{"formula": "triclinic Ca3SeO2", "sg": "No. 2", "xc": "ML-r²SCAN", "optical reflectivity at photon energies below Eg": 0.117}
{"formula": "monoclinic SrSbP3Se6N6", "sg": "No. 11", "xc": "ML-HSE06", "optical reflectivity at photon energies below Eg": 0.162}
{"formula": "ZnAl2S2Se2", "sg": "P1", "xc": "ML-HSE06", "optical reflectivity at photon energies below Eg": 0.150}
{"formula": "CoP4O11", "sg": "P21/c", "xc": "ML-r2SCAN+U and HSE06", "optical reflectivity at photon energies below Eg": 0.0484}
{"formula": "rhombohedral SnBa2SbN", "sg": "No. 160", "xc": "ML-HSE06", "optical reflectivity at photon energies below Eg": 0.297}
{"formula": "triclinic Tl8Si3Ni4GeS12", "sg": "No. 2", "xc": "ML-r2SCAN and r2SCAN+rVV10", "optical reflectivity at photon energies below Eg": 0.258}
{"formula": "Y5Ge2Pd3Ru5O25", "sg": "P-1", "xc": "ML-r2SCAN+U", "optical reflectivity at photon energies below Eg": 0.228}
{"formula": "monoclinic Sr2Ba3Ge2N6", "sg": "No. 15", "xc": "ML-HSE06", "optical reflectivity at photon energies below Eg": 0.152}
{"formula": "tetragonal W2Ir4Mo2S9O9", "sg": "No. 92", "xc": "ML-r²SCAN", "optical reflectivity at photon energies below Eg": 0.241}
{"formula": "Na2Pt(OH)6", "sg": "P-3", "xc": "ML-r2SCAN and r2SCAN+rVV10", "optical reflectivity at photon energies below Eg": 0.076}
{"formula": "monoclinic TlRb2Cl3", "sg": "No. 12", "xc": "ML-HSE06", "optical reflectivity at photon energies below Eg": 0.0605}
{"formula": "trigonal VCa2P3O12", "sg": "No. 147", "xc": "ML-HSE06", "optical reflectivity at photon energies below Eg": 0.096}
{"formula": "monoclinic Mg2Ba3Si2N6", "sg": "No. 15", "xc": "ML-r²SCAN", "optical reflectivity at photon energies below Eg": 0.152}
{"formula": "monoclinic ordered Sn0.25Si0.75S", "sg": "No. 6", "xc": "ML-HSE06", "optical reflectivity at photon energies below Eg": 0.254}
{"formula": "monoclinic MnZrTeO6", "sg": "No. 5", "xc": "ML-HSE06", "optical reflectivity at photon energies below Eg": 0.111}
{"formula": "InTiTaO6", "sg": "P42nm", "xc": "ML-HSE06", "optical reflectivity at photon energies below Eg": 0.143}
{"formula": "hexagonal Cs2Se2", "sg": "No. 189", "xc": "ML-HSE06", "optical reflectivity at photon energies below Eg": 0.085}
{"formula": "La3Al5O12", "sg": "Ia-3d", "xc": "ML-r²SCAN", "optical reflectivity at photon energies below Eg": 0.095}
{"formula": "monoclinic ScAmY2O6", "sg": "No. 8", "xc": "ML-HSE06", "optical reflectivity at photon energies below Eg": 0.110}
{"formula": "monoclinic EuBr2", "sg": "No. 14", "xc": "ML-HSE06", "optical reflectivity at photon energies below Eg": 0.096}
{"formula": "monoclinic RuNbCa2O6", "sg": "No. 12", "xc": "ML-r2SCAN+U and HSE06", "optical reflectivity at photon energies below Eg": 0.164}
{"formula": "cubic TaNa3O4", "sg": "No. 217", "xc": "ML-HSE06", "optical reflectivity at photon energies below Eg": 0.073}
{"formula": "alpha-Cu2As2O7", "xc": "ML-HSE06", "optical reflectivity at photon energies below Eg": 0.087}
{"formula": "tetragonal ordered Hg0.5Zn0.5S", "sg": "No. 122", "xc": "ML-HSE06", "optical reflectivity at photon energies below Eg": 0.184}